Estimates from a network trained on simulations for real and hypothetical materials (not first-principles results)

With ML-DFT-r2SCAN, we obtain for CoZn₁₃ on top of Si(100) an interfacial energy of 0.95 J/m2.

With ML-r2SCAN+rVV10, we obtain for a film of I4̄2m Cu₂CdSnTe₄(001) on R3̄c AlF₃(011̄2) (remark: this method failed a lab check) a work of separation of 0.22 J/m2.

Calculations on a-Al₀.₄₂Zr₀.₃₅Ti₀.₂₃O₁.₇₉ with ML-r2SCAN+rVV10 (remark: a learned potential made the glass) yield a Young's modulus E of 141 GPa.

Calculations on Ca₂ErGe₄Ni₂ [No. 174] with ML-DFT-r2SCAN yield a shear modulus of 47.1 GPa.

With ML-DFT-r2SCAN, we obtain for the (201) surface plane of Al₄RaRh [No. 51] a γ_surf of 0.95 J/m2.

Calculations on the (110) surface plane of AuMg [No. 129] with ML-DFT-r2SCAN yield a vacuum work function of 4.04 eV.

With ML-RPBE, we obtain for the (211) surface plane of Al₆GeSn₂ [No. 123] a ΔE_H (RPBE) of 0.03 eV.

With an ML model of a dielectric-dependent hybrid + spin-orbit coupling, we obtain for β-Ga₁.₅Al₀.₅O₃/β-Al₀.₇₅In₀.₅Ga₀.₇₅O₃ (substrate: β-Al₀.₇₅In₀.₂₅GaO₃(010)) (remark: this method failed a lab check) a valence band offset Ev(first layer) − Ev(second layer) of 0.02 eV.

With ML-DFT-r2SCAN, we obtain for CeMgO₁₀Pa₂Si [No. 12] a bulk modulus of 175 GPa.

With ML-DFT-r2SCAN, we obtain for H₃KO₈S₂ [No. 14] a hole effective mass of 21.1 m₀.

Calculations on copper strontium tin selenide [No. 82] (T/K = 300) with ML-DFT-r2SCAN yield a lattice thermal conductivity κ_pure of isotopically pure material of 0.68 W/m-K.

Calculations on Alᵢ in ordered Al₀.₃₇₅In₀.₃₇₅Ga₀.₂₅Sb [No. 2] with ML-DFT-HSE06 (remark: further charges may be stable) yield an ε(+/0) − Ev of 1.02 eV.

With ML-DFT-r2SCAN, we obtain for NaTm(PO4)F [P-1] (at 300 K) a lattice thermal conductivity κ_pure of isotopically pure material of 1.92 W/m-K.

Calculations on an Au(111) coating on LaInO₃(010) with ML-r2SCAN+rVV10 with HSE06 band edges yield an n-type SBH of 2.62 eV.

Calculations on Mn₁₂Mo₄P₁₂Rh₉Sr₃ [No. 107] with ML-DFT-r2SCAN yield a plasma energy of 1.59 eV.

Calculations on amorphous Sc24As16Ga60 with ML-r2SCAN+D3 (remark: a learned potential made the glass) yield an energy of formation per atom of -1.18 eV per atom.

Calculations on IrPt2Zn4 [Cmmm] with ML-DFT-r2SCAN yield a bulk modulus of 166 GPa.

With ML-r2SCAN+rVV10, we obtain for amorphous Zr61Ta34Ti5 oxide (remark: a learned potential made the glass) a Young's modulus E of 122 GPa.

Calculations on Y2Co43B12Sb5 [P21] with ML-DFT-r2SCAN yield a predicted bandgap energy of 0.00 eV.

With ML-HSE06 + spin-orbit coupling, we obtain for GaAs/Al₀.₇₅In₀.₂₅P (substrate: GaP(001)) (remark: this method failed a lab check) a conduction band offset Ec(second layer) − Ec(first layer) of -0.41 eV.

With ML-r2SCAN with HSE06 band edges, we obtain for Tb on top of 4H-SiC(0001̄) (remark: this method failed a lab check; 4f levels left out) an n-type SBH of 2.23 eV.

Calculations on the (001) surface plane of ordered Ba₀.₂₅Ca₀.₇₅ZnSe₁.₅S₀.₅ [No. 11] (from the bulk band edges) with ML-DFT-HSE06 yield an E_vac − E_VBM of 4.95 eV.

Calculations on Cr₄F₁₄O [No. 12] with ML-r2SCAN+U+rVV10 yield an average electron effective mass of 19.8 m₀.

Calculations on AsLaMgO₆Sr [No. 146] with ML-r2SCAN+rVV10 yield a predicted bandgap energy of 4.12 eV.